AgZnSiO2(BO3) (I-4)
functional: ML-PBEsol
estimated VBM–CBM gap: 1.81 eV

cubic Bi3GaSi6O18 (P2_13)
functional: ML-r2SCAN
estimated VBM–CBM gap: 4.73 eV

As3Rh4Au (P4/mmm)
functional: ML-r2SCAN
estimated VBM–CBM gap: 0.00 eV

triclinic Ba7ZnPb16O40 (P-1)
functional: ML-r2SCANh
estimated VBM–CBM gap: 2.01 eV

trigonal Pd2Cu9Ga2Zn3Sb2 (P-3m1)
functional: ML-r2SCAN
estimated VBM–CBM gap: 0.00 eV

cubic K4Sr4TiV4Pu3O24 (P-43m)
functional: ML-r2SCAN
estimated VBM–CBM gap: 0.80 eV

monoclinic Yb6CdFe2S12 (P2_1/m)
functional: ML-r2SCAN
estimated VBM–CBM gap: 0.00 eV

orthorhombic PbSbO2I (Cmcm)
functional: ML-r2SCAN
estimated VBM–CBM gap: 2.22 eV